formula, functional, shortest distance across the interface [Å]
Fd-3m Ag2MoO4(110) on P42/mnm ZrO2(110), ML-r2SCAN+rVV10, 2.06
cubic LaMg₃(111) on a monoclinic Ga₂O₃(100) substrate, ML-r2SCAN+rVV10, 2.10
rhombohedral SrNiF₆(112̄0) on a tetragonal Cu₂CdSiTe₄(001) substrate, ML-r2SCAN+rVV10, 1.91
Pm-3m BaNbO3(100) on R-3m Bi2Te3(0001), ML-r2SCAN+rVV10, 3.16
"hexagonal Nb₄AlC₃(0001) on a cubic Pd(111) substrate, lattice match 4", ML-r2SCAN+rVV10, 2.51
Fm-3m Pd(111) on Fm-3m NaCl(100), ML-r2SCAN+rVV10, 2.67
monoclinic Ta₂Se₃(101̄) on a cubic SrO(100) substrate, ML-r2SCAN+rVV10, 3.18
rhombohedral ScBO₃(101̄4) on an orthorhombic GeSe(001) substrate, ML-r2SCAN+rVV10, 2.15